## Lu5Si3/6H-SiC(0001) interface
ML-DFT (r2SCAN) results
γ_int: 1.67 J/m^2

## HfSi2/CdS(0001) interface
ML-DFT (r2SCAN) results
γ_int: -0.77 J/m^2

## LaRu2/diamond(100) interface
ML-DFT (r2SCAN) results
γ_int: 3.18 J/m^2

## ZrNi2Si2/Si(110) interface, with segregated Ga
ML-DFT (r2SCAN) results
γ_int: 1.17 J/m^2

## IrGe/BeTe(001) interface
ML-DFT (r2SCAN) results
γ_int: 1.12 J/m^2

## Mg2Y/InGaP2(110) interface
ML-DFT (r2SCAN) results
γ_int: -1.37 J/m^2

## ScGe/Ge(111) interface
ML-DFT (r2SCAN) results
γ_int: 0.82 J/m^2

## TiB2/Si(111) interface
ML-DFT (r2SCAN) results
γ_int: 2.08 J/m^2

## Pd5In3/InGaP2(110) interface
ML-DFT (r2SCAN) results
γ_int: 0.65 J/m^2

## RhGe on Si(111)
ML-DFT (r2SCAN) results
γ_int: 0.10 J/m^2

## Mg/diamond(111) interface
ML-DFT (r2SCAN) results
γ_int: 2.86 J/m^2

## Ru2P/InGaP2(001) interface
ML-DFT (r2SCAN) results
γ_int: 0.67 J/m^2

## NbRh on AlP(110)
ML-DFT (r2SCAN) results
γ_int: 0.55 J/m^2

## Zr/Ga2AsP(001) interface
ML-DFT (r2SCAN) results
γ_int: -1.97 J/m^2

## CoSi/6H-SiC(0001) interface
ML-DFT (r2SCAN) results
γ_int: 2.16 J/m^2

## Ti3Ga on CdSe(0001)
ML-DFT (r2SCAN) results
γ_int: -0.34 J/m^2

## PtZn/Ge(111) interface
ML-DFT (r2SCAN) results
γ_int: 0.60 J/m^2

## TiPdGe/GaP(110) interface
ML-DFT (r2SCAN) results
γ_int: 0.77 J/m^2

## Ta2AlC/GaP(110) interface
ML-DFT (r2SCAN) results
γ_int: 0.52 J/m^2

## IrSi on ZnO(000-1)
ML-DFT (r2SCAN) results
γ_int: 0.39 J/m^2

## NbTe2/GaSb(100) interface
ML-DFT (r2SCAN) results
γ_int: 0.64 J/m^2

## ZrB2/AlN(10-10) interface
ML-DFT (r2SCAN) results
γ_int: 2.98 J/m^2

## Gd3Si5/BeTe(110) interface
ML-DFT (r2SCAN) results
γ_int: -0.23 J/m^2